Neural-network predictions.

4H-SiC(0001)–Ag interface by ML-r2SCAN with HSE06 band edges (remark: this method failed a lab check) => electron barrier 1.54 eV
InGaP2(110)–ScAg4 interface by ML-r2SCAN with HSE06 band edges (remark: this method failed a lab check) => electron barrier 0.70 eV
TiFe on diamond(001) by ML-r2SCAN with HSE06 band edges (remark: this method failed a lab check) => electron barrier 3.96 eV
O-terminated diamond(001)–WC interface by ML-r2SCAN with HSE06 band edges (remark: this method failed a lab check) => electron barrier 3.14 eV
3C-SiC(001)–ScRe2 interface by ML-r2SCAN with HSE06 band edges (remark: this method failed a lab check) => electron barrier 0.34 eV
ZnSe(110)–V2B3 interface by ML-r2SCAN with HSE06 band edges (remark: this method failed a lab check) => electron barrier 0.79 eV
6H-SiC(0001)–Ti3Pd5 interface by ML-r2SCAN with HSE06 band edges (remark: this method failed a lab check) => electron barrier 1.18 eV
TiGe2 on 4H-SiC(0001) by ML-r2SCAN with HSE06 band edges (remark: this method failed a lab check) => electron barrier 1.15 eV
GaN(000-1)–Ta2B interface by ML-r2SCAN with HSE06 band edges (remark: this method failed a lab check) => electron barrier 0.46 eV
ZrIr2 on Si(110) by ML-r2SCAN with HSE06 band edges (remark: this method failed a lab check) => electron barrier 0.51 eV
N-terminated diamond(110)–YIr interface by ML-r2SCAN with HSE06 band edges (remark: this method failed a lab check) => electron barrier 2.66 eV
AuZn on AlGaAs2(001) by ML-r2SCAN with HSE06 band edges (remark: this method failed a lab check) => electron barrier 1.13 eV